Neural-network predictions for materials that may not exist (not calculations).

When MnTe (space group P6₃/mmc, hexagonal) is calculated with ML-r2SCAN (remark: without LO-TO splitting), the highest zone-center phonon is 179 cm⁻¹. When Cr₂LuSi₂ (space group I4/mmm, tetragonal) is calculated with ML-r2SCAN (remark: without LO-TO splitting), the highest zone-center phonon is 410 cm⁻¹.